orthorhombic tin germanide (Sn3Ge) [#24], V_{Sn} migration, path: the easiest
functional: ML-r2SCAN on a learned potential's paths
activation energy for migration: 0.30 eV